Machine-learning estimates, not calculations

Within ML-HSE06, Ca occupying one Hf site in the first coordination shell of Ca at a site normally held by Hf in monoclinic HfO2 (remark: shallow levels aren't counted) is found to have a -2/-4 ionization level above the VBM of 2.04 eV.